Estimates from a network trained on simulations for known or invented materials.

Compound, Space group, Functional, Volume-normalised absorption cross-section of a small spherical particle in water over 400–700 nm [μm²/μm³]
IrPt3Zn4, P4/mmm, ML-r²SCAN, 20.3
YZrV₃, "Cmcm, orthorhombic", ML-r²SCAN, 12.9
Sr₂SiGa₃Sb₄, "P4̄m2, tetragonal", ML-r2SCAN+rVV10, 10.9
PdSi₃, "P31m, trigonal", ML-r²SCAN, 9.8
Sc7FeAg14Ir4Au7, P4/mmm, ML-r²SCAN, 17.7
LaTa2Al3Fe8Sn2, P1, ML-r²SCAN, 13.4
Sc₃Ta₆C₅, "Pmm2, orthorhombic", ML-r²SCAN, 14.7
Sr₃PtAu₂, "Cmmm, orthorhombic", ML-r²SCAN, 24.2
TaMnB₃, "Cmcm, orthorhombic", ML-r²SCAN, 13.1
Gd6As5N, C2/m, ML-r2SCAN+rVV10, 11.1
SrIrRhAu2, P4/nmm, ML-r²SCAN, 17.1
Y6PtAs2S3, C2/m, ML-r²SCAN, 17.3
La₉Lu₃Zn₂₁Ni₂, "R3m, rhombohedral", ML-r²SCAN, 16.5
La₂SeCuBa₂O₂, "P4̄m2, tetragonal", ML-r²SCAN, 18.5
CaIn₄GeSe₈, "R3m, rhombohedral", ML-r2SCAN+rVV10, 4.83
Ti₃VO₆, "R3̄, rhombohedral", ML-r²SCAN, 12.2
HfTi₃B₃Sb₆W₅, "Cm, monoclinic", ML-r²SCAN, 10.4
Rh₃InO, "Pm3̄m, cubic", ML-r²SCAN, 16.3
Ta₄ZnP, "P4/mcc, tetragonal", ML-r²SCAN, 11.0
CdScPt2Al, I-4m2, ML-r²SCAN, 19.6
CrRhAs2, Pmc21, ML-r²SCAN, 12.3
ScIr₄Ge₆, "I4̄2m, tetragonal", ML-r²SCAN, 7.67
K₄AgTe₃, "I4/mcm, tetragonal", ML-r²SCAN, 2.96
MnSiAl₅, "P4/mmm, tetragonal", ML-r²SCAN, 8.19